Surrogate-model predictions

compound & space group & system & functional & remark & result \\
\hline
Cu2Pt & I4/mmm & - & ML-r2SCAN meta-GGA & - & cohesive energy 4.65 eV atom⁻¹ \\
Ca₂AlTiGe₂O₉F & P1, no. 1 & - & ML-r2SCAN meta-GGA & - & vibrational Helmholtz energy A_vib at 298 K 50 meV/atom \\
Rh3Zn8 & C2/m & - & ML-r2SCAN meta-GGA & - & spectral extent of optical hyperbolicity 0.000 eV \\
MgGa3Ag3Pd3Pt2 & P-6m2 & - & ML-r2SCAN meta-GGA & - & volume-normalised absorption cross-section of a small spherical particle in water over 400–700 nm 24.6 μm²/μm³ \\
Ni₄ZnIn₃ & P4/mmm, no. 123 & - & ML-r2SCAN meta-GGA & - & speed of sound (transverse waves) 2.11 km/s \\
MgPdAu₄ & C2/m, no. 12 & - & ML-r2SCAN meta-GGA & - & CIELAB lightness L* 80.8 \\
IrPSe & Pca2₁, no. 29 & - & ML-r2SCAN meta-GGA & - & characteristic Debye temperature Θ 457 K \\
HfMn₃Cu₄O₁₄ & C2/m, no. 12 & - & ML-r2SCAN+U & - & vl 6.93 km/s \\
BaPt3S4 & Pm-3n & - & ML-r2SCAN meta-GGA & - & interband contribution to ε2 at 3 eV 9.4 \\
HfCu₆Ga₆ & Immm, no. 71 & - & ML-r2SCAN meta-GGA & - & vl 5.05 km/s \\
TiMo₂C₆ & Amm2, no. 38 & - & ML-r2SCAN+U & - & modulus of elasticity in tension 503 GPa \\
Rb₂Cd₃GeP₄ & C222, no. 21 & - & ML-r2SCAN + spin-orbit coupling & - & r2SCAN band gap with spin-orbit coupling 0.56 eV \\
VNi₉Al₂ & P4/mmm, no. 123 & - & ML-r2SCAN meta-GGA & - & Fermi velocity vF (rms) 2.15 ×10⁵ m/s \\
Cr₂Ti₅O₁₃ & P-1, no. 2 & - & ML-r2SCAN+U & - & spacing between the uppermost valence band and the next one of like spin 0.041 eV \\
CdLaF₅ & C2/c, no. 15 & - & ML-HSE06 hybrid DFT & - & predicted SOC-corrected band gap 7.17 eV \\
ZrMo2GaC2 & P63/mmc & - & ML-r2SCAN meta-GGA & - & Poisson ratio 0.263 \\
CuGe₂S₄ & P321, no. 150 & at 300 kelvin & ML-r2SCAN meta-GGA & - & constant-volume heat capacity 1.74 MJ/(m³ K) \\
CaNbHgS6 & Pna21 & - & ML-r2SCAN+rVV10 shifted to the HSE06 gap & - & direct absorption onset at α = 1 μm⁻¹ 1.67 eV \\
La2Rh3Ge5 & Ibam & - & ML-r2SCAN meta-GGA & - & product of bulk resistivity and mean free path (ρ0λ) along the optimal axis 22.5 ×10⁻¹⁶ Ω m² \\
Hf₅Zr₁₅Co₄Pd₂Rh₆ & P2/c, no. 13 & - & ML-r2SCAN meta-GGA & - & dip reflectivity R_dip 48.4 % \\
Na₂Ge₃P₃ & C2/m, no. 12 & Te-on-P substitution (Te_P), under the most favorable growth conditions for the defect & ML-r2SCAN with HSE06 band edges & further charges may be stable & formation energy E_f of the defect with charge -1 for a Fermi level at the top of the valence band 3.04 eV \\
Ba6SiSn2O12 & C2 & - & ML-r2SCAN meta-GGA & - & average longitudinal optical (LO) phonon energy 49.9 meV \\
YSi₂C & P4₂/mbc, no. 135 & - & ML-r2SCAN meta-GGA & - & volume-normalised absorption cross-section of a small spherical particle in water over 400–700 nm 15.6 μm²/μm³ \\
Sr₃RhTaO₇ & I4mm, no. 107 & - & ML-HSE06 hybrid DFT & - & refractive index 2.10 \\